ML-r2SCAN, quasi-harmonic to first order gives BeCa2BaO4 (No. 121) a mean linear thermal expansion at 300 K by r2SCAN of 11 10⁻⁶/K. ML-r2SCAN+rVV10 predicts that C13H13BrCl2O4 (P-1) has a hole mass of 10 m_e. ML-DFT (r2SCAN) predicts that FeCr4Sn9 (No. 194) has an energy of formation of 0.1 eV/atom. ML-DFT (LDA) gives ScHfCN (P4/nmm) an energy of formation of -1.6 eV/atom. ML-DFT (r2SCAN) gives the (10-12) surface of Hf3Pd3Al2 (P63/mcm) a work function of 4.1 eV. an ML model of the study of a defect (r2SCAN, against HSE06's band edges, with one trapped carrier's self-interaction removed) predicts that lithium at an interstitial site in GaNaGeO4 (No. 146) (remark: further charges may be stable) has a defect's formation energy in mid-gap, under the growth that favours it of -0.7 eV. an ML model of the study of adsorption in HSE06 (starting from r2SCAN+rVV10's structures) gives the (10-11) surface of NbRuS4 (R-3m) an adsorption energy of H by HSE06 of -0.6 eV. ML-r2SCAN+rVV10 gives a-Ga0.72P0.19Ti0.09O1.735 (remark: a learned potential made the glass) a density of 4.3 g/cm³. ML-r2SCAN+rVV10 with HSE06 band edges predicts that Zn2SnO4(001) [Imma] [spinel (100)] deposited on AgYTe2(100) [P-421m], coincidence cell 2 has a valence offset (film less substrate) of -2.5 eV. ML-HSE06 with spin–orbit coupling predicts that Zn0.25Cd0.75Se/Hg0.1875Zn0.5Cd0.3125Se on Zn0.625Cd0.375Se(001) (remark: this method failed a lab check) has an electron barrier from the first layer into the second of -0.1 eV. ML-DFT (r2SCAN) gives a dilute Zr dopant in fcc gold a heat of solution from its element of -1.8 eV. ML-DFT (r2SCAN) predicts that a dilute Si dopant in magnesium (No. 227) has a heat of solution from its element of 0.0 eV. ML-DFT (r2SCAN) gives PdSnTa4 (No. 124) a plasma frequency of 2.7 eV. ML-DFT (r2SCAN) predicts that a (001)-oriented surface of Zr3Mg2Ge4 (No. 14) has a work function of 3.8 eV. ML-DFT (r2SCAN) gives amorphous silicon lutetium oxynitride (Lu/(Si+Lu) = 0.25, N/(N+O) = 0.5) (remark: a learned potential made the glass) a static dielectric constant of 9. ML-r2SCAN+rVV10 predicts that the interface between Pd(111) and NaTaO3(120) (remark: this method failed a lab check) has a work of separation of 0.9 J/m². ML-hybrid DFT (HSE06) gives NaCd2Zn2P3 (R-3m) an estimated band gap of 1.0 eV. ML-r2SCAN with HSE06 band edges predicts that a chlorine dopant on an oxygen site in Ti2ON2 (No. 12) (remark: further charges may be stable) has a transition level above valence band (+1/0) of 2.2 eV. ML-r2SCAN+U gives a (101)-oriented surface of PbNbF6 (No. 2) (from the bulk band edges) an ionization energy of 4.8 eV. ML-r2SCAN+rVV10 with HSE06 band edges gives the interface between Sb(0001) and InTaO4(−111) an electron barrier of 2.1 eV. an ML model of the study of adsorption in HSE06+D4 (starting from r2SCAN's structures) predicts that the (2-1-11) surface of WAlSi (P3212) has an adsorption energy of H by HSE06+D4 of -0.7 eV. ML-r2SCAN+rVV10 gives VB(001) [Cmcm] deposited on Cu(100) [Fm-3m], coincidence cell 2 (remark: this method failed a lab check) a work of separation of 3.6 J/m². ML-DFT (r2SCAN) gives Rh2Mn2LiRbF12 (No. 163) a mean electron mass of 16 m_e. ML-RPBE predicts that a (112)-oriented surface of SnCaTa2 (No. 139) has an adsorption energy of OH by RPBE of -1.9 eV.